Q: What does ML-DFT-HSE06 give for Zr14Si8Se4S3 in P-1?
A: The estimated band gap is 0.0 eV.